Machine-learning estimates, not calculations

Ir(111)/Nb2B3(010) interface | ML-r²SCAN+rVV10 | ideal work of separation (W_sep) 5.42 J m⁻²
PtSi(100)/NaErS2(10-11) interface | ML-r²SCAN+rVV10 (remark: this method failed a lab check: work of separation) | ideal work of separation (W_sep) 1.11 J m⁻²
LaNi2(111)/rhombohedral Ga2O3(0001) interface | ML-r²SCAN+rVV10 (remark: this method failed a lab check: work of separation) | ideal work of separation (W_sep) 3.21 J m⁻²
PdCoO2(01-12)/CuAlSe2(101) interface | ML-r²SCAN+rVV10 (remark: this method failed a lab check: work of separation) | ideal work of separation (W_sep) 1.44 J m⁻²
Ca(111)/AlB2(10-12) interface | ML-r²SCAN+rVV10 | ideal work of separation (W_sep) 2.47 J m⁻²
K3P(10-10)/OsP2(010) interface | ML-r²SCAN+rVV10 | ideal work of separation (W_sep) 0.78 J m⁻²
Mo(111)/K2O(111) interface | ML-r²SCAN+rVV10 (remark: this method failed a lab check: work of separation) | ideal work of separation (W_sep) 1.91 J m⁻²
Tm(10-10)/V6Si5(011) interface | ML-r²SCAN+rVV10 | ideal work of separation (W_sep) 3.19 J m⁻²
P63/mmc NiAs(10-10) on P6/mmm TaB2(10-11) | ML-r²SCAN+rVV10 | ideal work of separation (W_sep) 1.69 J m⁻²
CuSe2(001)/Ru5Si3(100) interface | ML-r²SCAN+rVV10 | ideal work of separation (W_sep) 2.79 J m⁻²
Fd-3m TiW(111) [bcc (111)] on P-6m2 TaN(10-11) | ML-r²SCAN+rVV10 | ideal work of separation (W_sep) 4.87 J m⁻²
Fm-3m Al(100) on Fm-3m PtIn2(111) | ML-r²SCAN+rVV10 | ideal work of separation (W_sep) 1.45 J m⁻²
P-3m1 PdTe2(0001) on Pbcn Mo2C(101) | ML-r²SCAN+rVV10 | ideal work of separation (W_sep) 2.58 J m⁻²
LuIr2(111)/CoPt(001) interface | ML-r²SCAN+rVV10 | ideal work of separation (W_sep) 4.52 J m⁻²
Cu(110)/Ba4Sb2O(001) interface | ML-r²SCAN+rVV10 (remark: this method failed a lab check: work of separation) | ideal work of separation (W_sep) 1.31 J m⁻²
Bi2O2Se(101)/Ca2PI(0001) interface | ML-r²SCAN+rVV10 | ideal work of separation (W_sep) 0.2 J m⁻²
LaMg(100)/LaSeF(10-12) interface | ML-r²SCAN+rVV10 (remark: this method failed a lab check: work of separation) | ideal work of separation (W_sep) 1.4 J m⁻²
Os(0001) bonded to ReB2(10−10) | ML-r²SCAN+rVV10 (remark: this method has passed no lab check, and failed one on pairs that react) | separation work 5.23 J m⁻²
BaAg2(011)/Cu(110) interface | ML-r²SCAN+rVV10 | ideal work of separation (W_sep) 1.9 J m⁻²
NiGe(001)/CuGaSe2(101) interface | ML-r²SCAN+rVV10 (remark: this method failed a lab check: work of separation) | ideal work of separation (W_sep) 1.37 J m⁻²
Cmcm YSi(111) on Pca21 Bi2MoO6(100) | ML-r²SCAN+rVV10 (remark: this method failed a lab check: work of separation) | ideal work of separation (W_sep) 1.61 J m⁻²
Th(100)/GaAs(100) interface | ML-r²SCAN+rVV10 (remark: this method failed a lab check: work of separation) | ideal work of separation (W_sep) 2.92 J m⁻²
Pnma BeAl2O4(100) on P-3m1 SrMg2N2(10-11) | ML-r²SCAN+rVV10 | ideal work of separation (W_sep) 2.3 J m⁻²
Sm(0001)/Cu2CdSnTe4(001) interface | ML-r²SCAN+rVV10 (remark: this method failed a lab check: work of separation) | ideal work of separation (W_sep) 1.98 J m⁻²